Predictions of a model fitted to DFT

formula, method, remark, formation energy [eV/atom]
"As-Se-Si glass (33 at.% Se and 11 at.% Si, balance As)", ML-r2SCAN+D3, a learned potential made the glass, 0.0
"As-Sb-Ga-Si glass (35 at.% Sb, 22 at.% Ga and 4 at.% Si, balance As)", ML-r2SCAN+D3, a learned potential made the glass, -0.2
amorphous Ga10Se5Si85, ML-r2SCAN+D3, a learned potential made the glass, -0.4
"Se-Si glass (28 at.% Si, balance Se)", ML-r2SCAN+D3, a learned potential made the glass, -0.3
"Se-Ga-Sb-Ge glass (10 at.% Ga, 7 at.% Sb and 5 at.% Ge, balance Se)", ML-r2SCAN+D3, a learned potential made the glass, -0.1
silicon strontium tantalum oxide glass (Si₀.₇₁Sr₀.₂Ta₀.₀₉O₁.₈₄₅), ML-DFT (r2SCAN), a learned potential made the glass, -3.0
silicon magnesium oxide glass (Si₀.₆₇Mg₀.₃₃O₁.₆₇), ML-DFT (r2SCAN), a learned potential made the glass, -2.9
"SiTiAlON glass (24.1 at.% Si, 7.7 at.% Ti, 4.8 at.% Al, 48.9 at.% O and 14.6 at.% N)", ML-DFT (r2SCAN), a learned potential made the glass, -2.5
"Te-As-Se-Ga glass (22 at.% As, 22 at.% Se and 7 at.% Ga, balance Te)", ML-r2SCAN+D3, a learned potential made the glass, 0.0
"Te-Se-Si-Sb glass (33 at.% Se, 24 at.% Si and 9 at.% Sb, balance Te)", ML-r2SCAN+D3, a learned potential made the glass, -0.2
gallium titanium oxide glass (Ga₀.₇₅Ti₀.₂₅O₁.₆₂₅), ML-DFT (r2SCAN), a learned potential made the glass, -2.5
amorphous Ge42Ga11Si5Se32Te10, ML-r2SCAN+D3, a learned potential made the glass, -0.1
Si-Sr-O glass (cation ratio Si:Sr = 99:1), ML-DFT (r2SCAN), a learned potential made the glass, -2.9
aluminum silicon magnesium oxide glass (Al₀.₆₃Si₀.₂₁Mg₀.₁₆O₁.₅₂₅), ML-DFT (r2SCAN), a learned potential made the glass, -3.0
amorphous As16Si9Se52Te23, ML-r2SCAN+D3, a learned potential made the glass, -0.1
Si-Mg-Ti-O glass (cation ratio Si:Mg:Ti = 80:13:7), ML-DFT (r2SCAN), a learned potential made the glass, -2.9
amorphous Al49As45La6 oxide, ML-DFT (r2SCAN), a learned potential made the glass, -2.6
Si-Y-O glass (cation ratio Si:Y = 95:5), ML-DFT (r2SCAN), a learned potential made the glass, -3.0
germanium magnesium aluminum oxide glass (Ge₀.₆Mg₀.₂₈Al₀.₁₂O₁.₆₆), ML-DFT (r2SCAN), a learned potential made the glass, -2.4
amorphous S93Mg7 oxynitride with 25% N, ML-DFT (r2SCAN), a learned potential made the glass, -1.7
"Se-Ga-Sb glass (35 at.% Ga and 15 at.% Sb, balance Se)", ML-r2SCAN+D3, a learned potential made the glass, -0.5
Si₂Se₃ glass, ML-r2SCAN+D3, a learned potential made the glass, -0.3
"Se-Ge-As glass (15 at.% Ge and 15 at.% As, balance Se)", ML-r2SCAN+D3, a learned potential made the glass, -0.1
amorphous Sr75Al25 oxide, ML-DFT (r2SCAN), a learned potential made the glass, -3.0